# Estimates from a network trained on simulations

rubidium potassium neptunium oxide (RbK2NpO5) (space group No. 71) by ML-r2SCAN -> electron band mass 21.7 m_e
CaTa(SO4)2 (space group C2/m) by ML-r2SCAN -> electron band mass 7.0 m_e
scandium molybdenum oxide (Sc3MoO7) (space group No. 20) by ML-r²SCAN+U -> electron band mass 1.36 m_e
chalcopyrite MgSnSb2 by ML-r2SCAN -> electron band mass 0.085 m_e
MgTl3Zn2Rh3F18 (space group No. 74) by ML-r2SCAN -> electron band mass 2.8 m_e
C15H16O5 (space group No. 2) by ML-r²SCAN+rVV10 -> electron band mass 7.5 m_e
Cs2Te6W3Se3 (space group No. 36) by ML-r²SCAN+rVV10 -> electron band mass 1.35 m_e
bismuth zirconium sulfide (Bi2ZrS5) (space group No. 148) by ML-r²SCAN+rVV10 -> electron band mass 0.80 m_e
YLaGeO5 (space group No. 61) by ML-r2SCAN -> electron band mass 0.54 m_e
chromium hafnium titanium oxide (CrHfTiO7) (space group No. 6) by ML-r²SCAN+rVV10 -> electron band mass 3.4 m_e
P14H6Sr4O7 (space group No. 4) by ML-r²SCAN+rVV10 -> electron band mass 2.28 m_e
MoBrS3Cl (space group No. 2) by ML-r²SCAN+rVV10 -> electron band mass 1.99 m_e
MnBe3H3O8 (space group No. 5) by ML-r²SCAN+U -> electron band mass 4.8 m_e
SrTiPO3F3 (space group No. 4) by ML-r²SCAN+U -> electron band mass 12.6 m_e
Ca4O(PO4)2 (space group No. 4) by ML-r2SCAN -> electron band mass 0.56 m_e
magnesium selenide (MgSe) (space group No. 136) by ML-r²SCAN+rVV10 -> electron band mass 0.239 m_e
C21H25NO6 (space group No. 1) by ML-r²SCAN+rVV10 -> electron band mass 10.6 m_e
LaAl(BO3)2 (space group No. 15) by ML-r²SCAN+rVV10 -> electron band mass 4.0 m_e
rubidium dysprosium cadmium selenide (RbDyCdSe3) (space group No. 63) by ML-r²SCAN+rVV10 -> electron band mass 0.45 m_e
Ba4Nd2CuSbO12 (space group No. 12) by ML-r2SCAN -> electron band mass 2.61 m_e
Tl3NdSb2S6 (space group No. 12) by ML-r²SCAN+rVV10 -> electron band mass 0.258 m_e
CsKRbTlS2 (space group No. 2) by ML-r²SCAN+rVV10 -> electron band mass 0.76 m_e
Sr3Li2Y3CuTe9 (space group No. 63) by ML-HSE06 with spin-orbit coupling where it matters, over all directions -> electron band mass 0.48 m_e
Sr4PbO5 (space group I4) by ML-HSE06 with spin-orbit coupling where it matters, over all directions -> electron band mass 0.59 m_e